1. YBiTe$_3$ [P$\bar{3}$1m]: ML-r²SCAN+rVV10, without spin-orbit coupling, averaged at 300 K, over all directions mean hole effective mass m$_h$* 0.53 mₑ
2. Cs$_4$GeSe$_4$ [P$\bar{4}$3n]: ML-r²SCAN+rVV10 hole effective mass m$_p$* 7.3 mₑ
3. MoMnSeO$_6$ [P2$_1$2$_1$2]: ML-r²SCAN+U hole effective mass m$_p$* 7.3 mₑ
4. Hf3MgZn8N10 [P42nm]: ML-DFT-r2SCAN hole effective mass m$_p$* 1.11 mₑ
5. Ga$_6$Mn$_5$Mg$_6$P$_6$O$_{36}$ [P2$_1$]: ML-r²SCAN+U hole effective mass m$_p$* 22.4 mₑ
6. RbSrP3O9 [P-6c2]: ML-DFT-r2SCAN hole effective mass m$_p$* 4.8 mₑ
7. SrNa$_6$F$_8$ [Fm$\bar{3}$m]: ML-DFT-r2SCAN hole effective mass m$_p$* 9.5 mₑ
8. SnBiBS$_4$ [P2$_1$]: ML-r²SCAN+rVV10 hole effective mass m$_p$* 1.14 mₑ